{"compound": "Ca4Ru2Ga3", "space_group": "C2/m", "method": "ML-r2SCAN meta-GGA", "density of states at the Fermi level with spin-orbit coupling [per eV per atom]": 0.501}